Estimated by a model fitted to DFT

* hexagonal Pd₂Si(0001)/tetragonal TiAl(101) interface: ML-predicted r2SCAN+rVV10 interfacial work of separation 3.37 J/m2
* cubic V₃Sn(100)/rhombohedral Bi₂Se₃(0001) interface: ML-predicted r2SCAN+rVV10 (remark: this method failed a lab check: work of separation) interfacial work of separation 2.13 J/m2